Rough figures, taken from calculations and perturbed at random.

The approximate r2SCAN with HSE06 band edges functional places the p-type SBH for ScNiGa2 in contact with 3C-SiC (001) (remark: this method failed its lab check) at 2.23 eV.
With the approximate r²SCAN functional, the free energy change per solute atom on segregation from the bulk to grain boundaries for Te dissolved in Co (hcp) at 550 K works out to about -0.45 eV.
Property: solute partitioning energy from germanium into Si0.5Ge0.5; system: interstitial copper at the interface of Si0.5Ge0.5 grown on (001)-oriented germanium (1.55×10¹⁴ per cm²) (remark: another sort of site lies lower; the alloy is an ordered stand-in); approximate HSE06 value: -0.21 eV.
The entry for a Li atom occupying a Mg lattice site adjacent to a F atom occupying an O lattice site in MgO (No. 225) records the approximate HSE06 binding energy E_b (positive means attraction) for neutral pair from neutral constituents as about 7.35 eV.
Method: approximate r2SCAN+rVV10; property: separation work; structure: the BeAl2O4 (101)–Na (110) interface (remark: this method failed a lab check: a work of adhesion's change between two substrates); value: about 0.71 J m-2.
Modelling Ga in W at 800 K with approximate r²SCAN, one finds that the free energy change per solute atom on segregation from the bulk to grain boundaries is -0.96 eV.
[approximate HSE06] The binding energy E_b (positive means attraction) for neutral pair from neutral constituents for an Al vacancy adjacent to a Mg atom occupying an Al lattice site in alpha-Al2O3 (No. 167) (remark: Mg_Al–v_Al(0) can rearrange into a lower defect; Mg_Al–v_Al can rearrange into a lower defect; v_Al can rearrange into a lower defect) is about 0.71 eV.
The approximate r²SCAN result for the GB segregation energy at the energetically preferred site of Ge in Ru at 800 K is -0.9 eV.
For the Ge/Si0.25Ge0.75(001) heterojunction with an interfacial Ge or Si atom replaced by P (1.59×10¹⁴ per cm²) (remark: the alloy is an ordered stand-in), the segregation energy E_seg from the Si0.25Ge0.75 interior at the approximate HSE06 level of theory is -0.06 eV.
For reference, the approximate r2SCAN+rVV10 with HSE06 band edges E_v(film) - E_v(substrate) for a film of NiSi3P4 (100) on SnO (001) is -0.30 eV.
The approximate r2SCAN+rVV10 with HSE06 band edges prediction for the p-type SBH of the ZrTe2/1L PtSe2 contact (remark: this method failed a lab check: a barrier's change between two contacts, against spectra) is 0.73 eV.
Modelling a film of cubic SrZrO3 (100) on IrP3 (100) with approximate r2SCAN+rVV10 with HSE06 band edges, one finds that the E_c(film) - E_c(substrate) is about 2.1 eV.
The predicted migration barrier within the (0 0 1) plane for Si_i migration in WSe2 (No. 194, bulk 2H, charge state +2), using approximate r²SCAN, is about 1.14 eV.
Evaluating the donor level (+1/0) above E_v for an Al atom occupying a Si lattice site in zircon-type ZrSiO4 with approximate PBE0 gives 0.4 eV.
Going by approximate r2SCAN+rVV10 with HSE06 band edges, the E_c(film) - E_c(substrate) for Pm-3m BaSnO3(100) on P-3m1 BaMg2Sb2(0001) should be about -1.1 eV.
The approximate r²SCAN value of the transition level (+5/+3) above E_v for a Ca atom occupying an Al lattice site adjacent to a C atom occupying an O lattice site in α-Al2O3 (remark: C_O–Ca_Al(+5) may not be converged; the host may rearrange around C_O–Ca_Al(+3)) is 1.5 eV.
The migration barrier within the (0 0 1) plane that approximate HSE06 assigns to Mg_i migration in MoS2 (No. 194, bulk 2H, charge state +2) is about 0.88 eV.
In the case of V_Ru-mediated Si_Ru diffusion in Ru (No. 194, hcp), the activation energy for diffusion from approximate r²SCAN is 4.57 eV.
